None of the values below was calculated or measured; each is a machine-learned estimate of what the named method would yield. Some random noise has been added.

System: the 1NN complex of a single Co interstitial with a single F interstitial in germanium (remark: all defects neutral); functional: ML-estimated HSE06; binding energy: 0.79 eV.
Note that the ML-estimated r2SCAN bulk-to-interface transfer energy (dopant energy at the best interface site minus that in the semiconductor) for Pt2Ge on Si(111) with an interstitial Pd atom at the interface (remark: an idealized interface) is -1.30 eV.
The neutral-pair binding energy (positive when the pair is more stable than its separate neutral parts) for a complex of O substituting for S and one F atom in place of a host S atom at nearest-neighbour separation in bulk 2H-WS2, according to ML-estimated HSE06, is 0.1 eV.
The value we adopt for the ML-estimated r2SCAN relaxed separation energy per unit area of Al(111) on SrF2(110) (fluorite structure) with 2.8 atoms of O per square nanometre between them (remark: not checked against measurements) is 0.28 J/m².
What does ML-estimated HSE06 give for the pair stabilization energy (energy saved by combining two neutral defects into a neutral complex) of the first-neighbour pair formed by Nb at a site normally held by Si and a single Nb interstitial in Si? about 2.0 eV.
When a vacancy decorated with one Be and three S on adjacent substitutional sites in silicon is treated with ML-estimated HSE06, the total complex binding energy (summed formation energies of the neutral constituents minus that of the neutral cluster) is 9.7 eV.
For reference, the ML-estimated r2SCAN relaxed work of separation for the Sn(100)/rock salt-type VN(001) boundary decorated with a sheet density of 8.0e14 O atoms per cm² (remark: not checked against measurements) is 1.1 J/m2.
With the ML-estimated HSE06 functional, the defect binding energy (pair and separate parts all uncharged, positive means bound) for the first-neighbour pair formed by the Mn interstitial and Sc on a host lattice site in silicon works out to about 2.0 eV.
As for the Au interstitial at the boundary between Si(110) and a film of Sc3RuC4 (remark: an idealized interface), the bulk-to-interface transfer energy (dopant energy at the best interface site minus that in the semiconductor) with ML-estimated r2SCAN comes out at -3.62 eV.
In this work, the relaxed work of separation for HfC(001) (rock salt structure) coated with Fe(110), with 2.7 atoms/nm² of Cl at the boundary (remark: not checked against measurements) at the ML-estimated r2SCAN level is about 1.6 J/m².
